All results below come from a machine-learned surrogate that estimates what the named method would give; none is a calculation or measurement. Some random noise has been added.

For a system consisting of one arsenic atom in place of a host Ge atom at the interface of Ge (001) with an overlayer of W (remark: an idealized interface), the surrogate r²SCAN best-site segregation energy is -1.2 eV.
The surrogate r²SCAN data give the segregation energy (dopant energy at the best interface site minus that inside the semiconductor) for fluorine at an interstitial site at the interface that Ge (001) forms with a-Al0.8Y0.2O1.5 (remark: an idealized interface; a learned potential made the glass) as -1.72 eV.
Going by surrogate r²SCAN, the segregation energy per atom (most stable interface position minus a position inside the semiconductor) for the Na/SiGe (110) interface with one silver atom in an interstitial position (remark: an idealized interface) should be -2.2 eV.
Surrogate r²SCAN puts the interface segregation energy (lowest-energy interface site minus semiconductor bulk site) for one carbon atom in an interstitial position sitting between the NiSi2 film and the SiGe (001) surface (remark: an idealized interface) at -1.8 eV.
In the surrogate r²SCAN description of the ZrGe2/Ge (001) heterointerface hosting a single aluminum interstitial (remark: an idealized interface), the segregation energy (negative when the best interface site is more stable than a site inside the semiconductor) is -2.8 eV.
For a single molybdenum interstitial at the interface of SiGe (110) with an overlayer of LaGe (relaxed from COD 7222537) (remark: an idealized interface), the segregation energy (energy change on moving the dopant from inside the semiconductor to its most stable interface site) expected from surrogate r²SCAN is -1.2 eV.
For a system consisting of one lithium atom in an interstitial position placed at the CoSi2-on-Si (111) interface (remark: an idealized interface), the surrogate r²SCAN energy of segregation (dopant at the optimal interface site minus dopant in the semiconductor) is -0.21 eV.
We consider a single ruthenium interstitial at the Au2Ga/Ge (001) interface (remark: an idealized interface), for which the surrogate r²SCAN segregation energy (negative when the best interface site is more stable than a site inside the semiconductor) is -2.2 eV.
With surrogate r²SCAN, the interface segregation energy (referenced to the dopant inside the semiconductor, negative if the best interface site attracts it) for Pt2Sn3 (relaxed from COD 1522860) on Si (110) with tin occupying one Si site at the interface (remark: an idealized interface) is -0.3 eV.
In surrogate r²SCAN, the bulk-to-interface transfer energy (dopant energy at the best interface site minus that in the semiconductor) associated with an interstitial cobalt atom at the plane of contact between NbGe2 and Si (001) (remark: an idealized interface) is -1.6 eV.
The surrogate r²SCAN interface segregation energy (lowest-energy interface site minus semiconductor bulk site) for Yb on Si (110) with a single chlorine interstitial at the interface (remark: an idealized interface) is about -6.9 eV.
Turning to the Ru_i defect sitting between the Zr5Ge3 film and the Si (001) surface (remark: an idealized interface), the surrogate r²SCAN segregation energy (best interface site versus semiconductor bulk, negative values favour pile-up) amounts to about -2.4 eV.
Checked the surrogate r²SCAN dopant segregation energy (best interface site relative to the semiconductor interior, negative if the interface is preferred) for one vanadium atom in an interstitial position in the interfacial region of Zr5Ge3/Si (111) (remark: an idealized interface) and got about -2.7 eV.
For the solute segregation energy (energy with the dopant at its preferred interface site less that with it in the semiconductor) of one hydrogen atom in an interstitial position at the interface of NiGe on Si (111) (remark: an idealized interface), surrogate r²SCAN yields -0.8 eV.
According to surrogate r²SCAN, the interface segregation energy for an extra chromium atom between lattice sites placed at the NbPtSi-on-Si (001) interface (remark: an idealized interface) equals about -1.71 eV.
The segregation energy (best interface site versus semiconductor bulk, negative values favour pile-up) obtained with surrogate r²SCAN for gallium occupying one Si site at the buried interface of Ni5Ga3-covered Si (001) (remark: an idealized interface) is -0.7 eV.
Going by surrogate r²SCAN, the segregation energy (final minus initial energy as the dopant leaves the semiconductor interior for the best interface site) for zirconium at an interstitial site at the interface of Si (110) with an overlayer of Ta3Sn (remark: an idealized interface) should be about -2.46 eV.
In surrogate r²SCAN, the segregation energy (energy change on moving the dopant from inside the semiconductor to its most stable interface site) associated with the Zn_i defect at the buried interface of ReSi-covered Si (111) (remark: an idealized interface) is about -1.29 eV.
